Learned estimates of DFT results for possibly hypothetical materials (not first-principles results)

Crystal	Space group	System	Method	E_ads(Cl) from HSE06+D4 [eV]
NiAuSn2Bi4	P21/m	(10-1) surface	an ML model of the study of adsorption in HSE06+D4 (starting from r2SCAN's structures)	-0.71